{"compound": "cubic KF (100)/rhombohedral LaAlO3 (11-20) junction", "method": "ML-r²SCAN+rVV10 with HSE06 band edges", "barrier height for holes going from the film to the substrate [eV]": -2.57}
{"compound": "cubic Ar (111)/cubic PbF2 (110) junction", "method": "ML-r²SCAN+rVV10 with HSE06 band edges", "barrier height for holes going from the film to the substrate [eV]": -4.09}